compound  symmetry  theory  effective mass of electrons [m0]
CuH26C19O8  Cm, monoclinic  ML-r2SCAN+U  25.4
LaReO4F2  P21/c  ML-r2SCAN+rVV10  7.1
Y3Sb5O12  I213, cubic  ML-DFT-r2SCAN  3.0
C10H9AuBrNO  P-1  ML-r2SCAN+rVV10  4.2
C15H15F2TeO3  P-1, triclinic  ML-r2SCAN+rVV10  6.6
Pu8Ti7SiSn8O48  P1, triclinic  ML-DFT-r2SCAN  15.4
C14H12CuN8S2  C2/c, monoclinic  ML-r2SCAN+rVV10  25.6
TlAg2AsS4  I-42m, tetragonal  ML-DFT-r2SCAN  0.56
Al4HfCSe6  F-43m  ML-DFT-r2SCAN  0.44
NiSi2O5  Pbcn, orthorhombic  ML-r2SCAN+U  23.5
BaIn2P2  P21/c, monoclinic  ML-r2SCAN+rVV10  0.56
NaScSiO4  Pnma, orthorhombic  ML-r2SCAN+rVV10  2.56
AlHg3Te2I6  P63, hexagonal  ML-r2SCAN+rVV10  2.12
NaBaCr2F9  P21/c, monoclinic  ML-r2SCAN+U  12.1
KHfF5  Cmmm  ML-r2SCAN+rVV10  3.6
Y3AgGeBiS10  I-4  ML-DFT-r2SCAN  4.0